Estimates, from a fitted model

ML-estimated Poisson's ratio:
Zr<sub>2</sub>Al<sub>0.62</sub>Pb<sub>0.38</sub>C: 0.22
cubic PtC<sub>2</sub> (No. 205): 0.29
ZnSiPt<sub>2</sub>Sb<sub>2</sub>: 0.33
Ba<sub>0.92</sub>Ni<sub>4</sub>Sb<sub>7.43</sub>Sn<sub>4.57</sub>: 0.27
Ti<sub>3</sub>P<sub>4</sub>: 0.22
Al(CoB)2: 0.25
AlMo<sub>2</sub>C: 0.26
TiZnSb<sub>2</sub>N<sub>2</sub>: 0.28
BaSm<sub>2</sub>Al<sub>2</sub>O<sub>7</sub>: 0.24
Lu2Zr2O7: 0.27
AlNiRh: 0.32
Y2(RhNi)5: 0.32
cubic Ag<sub>6</sub>Ir<sub>23</sub> (No. 225): 0.29
TiNb4CP4: 0.25
TiCuSb4C4: 0.31
MnGePd5: 0.34
Na<sub>0.94</sub>Li<sub>0.06</sub>Cl: 0.26
Ba<sub>12</sub>ZnBi<sub>9</sub>As: 0.27
Ti(TeO<sub>3</sub>)<sub>2</sub>: 0.22
Tb<sub>3</sub>Fe<sub>4.85</sub>Mn<sub>0.15</sub>O<sub>12</sub>: 0.30
P0.69Rh0.31 (Fd-3m): 0.24
Zr2S3O7: 0.29
CoSiN: 0.24
CaMnAl<sub>2</sub>B<sub>2</sub>S<sub>8</sub>: 0.30
Na<sub>4</sub>PtS<sub>4</sub>O<sub>16</sub>: 0.27
Ni<sub>0.04</sub>Pd<sub>0.96</sub>: 0.38
Ni<sub>2</sub>GeH<sub>2</sub>O<sub>5</sub>: 0.27
Sc2P2PtO7: 0.32
Ta0.8Nb0.2: 0.35
Cd<sub>3</sub>InP<sub>3</sub>: 0.31
Ge2CS: 0.24
TmSi6As7O7: 0.25